These calculated values have been blurred a little, so none is exact

Within approximate DFT-HSE06, a lanthanum–tin defect pair (La(Hf)–Sn(Hf)) in monoclinic HfO₂ is found to have a (0/−1) thermodynamic transition level above the valence band edge of 1.35 eV. A carbon–carbon defect pair (C(Al)–C(Al)) in alpha-Al₂O₃ was studied in approximate DFT-HSE06 (remark: C_Al–C_Al(-4) may not be converged; C_Al–C_Al(-6) may not be converged), where its (−4/−6) thermodynamic transition level above the valence band edge equals 6.67 eV.